Estimates, from a fitted model

# ML-estimated band gap [eV]; ML-estimated Debye temperature [kelvin]; ML-estimated bulk modulus [GPa]
Pb0.79Sr0.21S is 1.20, 211, 52
Cs2In3AgS6 is 2.45, 188, 29.5
K3Nb2AsS11 is 2.06, 223, 19.7
Rb5MoNO4 is 2.53, 183, 27.3
Dy2SnO5 is 4.34, 398, 143
Ba3InO4N is 2.28, 263, 73
hexagonal Bi3BWO9 (P63) is 2.90, 278, 72
Ba2Sb0.3S5As1.7 is 2.05, 216, 28.9
LiV0.7Ta0.3O3 is 3.02, 441, 63
CoBN2 is 1.62, 737, 245
Zn0.6Ba0.4AlSbTe is 1.34, 221, 39.8
RbCrS6 is 1.38, 223, 19.1
Ba1.8Ca1.2SnS5 is 2.61, 255, 40.8
Cs2SnCl2.11Br3.89 is 3.41, 118, 10.4
rhombohedral Mn2.92Ca0.08TeO6 (R-3) is 2.72, 437, 133
RbCrS2 is 1.81, 318, 61